Estimates, from a fitted model

For each compound: ML-estimated refractive index; ML-estimated melting point [K]; ML-estimated linear thermal expansion coefficient [10⁻⁶/K]
Fddd Rb3AlBr6 is 1.63, 741, 39
Mg2ZnGe2O7 is 1.74, 1729, 7.4
Nd2YNbO7 is 2.11, 2288, 10
RbGaH24S2O20 is 1.47, 502, 29
Mg0.1Fe0.9CuO2 is 3.14, 1526, 6.8
MnZrO5H2 is 2.22, 1348, 9
Imma Zn(NH3)2I2 is 1.80, 577, 26
Co3Al2Si6O18 is 1.68, 1607, 7.3
CdSiP1.84Mg0.16 is 3.11, 1316, 5.6
KTbF4 is 1.45, 1299, 19
Cc Cs3Na2LiTeO6 is 1.73, 1062, 26
ZnFeMnO4(OH) is 2.35, 1289, 10
Na0.02Ca1.98Al0.01Fe0.01SiO4 is 1.68, 2110, 10
Cs2Mn2S3O12 is 1.58, 1054, 20
Zn0.97Mg0.014Fe0.002Sb0.008Ca0.006CO3 is 1.79, 1138, 12
Sr3N2 is 2.64, 1527, 16
Sr0.04Ca0.96H2O2 is 1.57, 1025, 13
ZrBr4 is 1.98, 593, 29
KH2ClO5 is 1.46, 472, 42
LiIn(GeO3)2 is 1.80, 1658, 7.9
I4/m Ba2GaSbO6 is 2.02, 1906, 11
Na3Dy2Ga3O9 is 1.78, 1659, 11
Co(CO)2 is 1.82, 971, 9
BaCd(CO3)2 is 1.71, 1336, 16
(PF4)2PtCl6 is 1.61, 357, 29
I41/a TlBr(CN)4 is 1.69, 392, 28
Mg3VSnO4F7 is 1.62, 1221, 10
NaCoPS4 is 2.18, 919, 19
Pm-3m BH4MnF3 is 1.44, 552, 22
CsIn(SiO3)2 is 1.68, 1736, 8
MnHf0.98Si0.02F6 is 1.40, 1342, 5.2
Te0.2Se0.8O3 is 1.77, 497, 23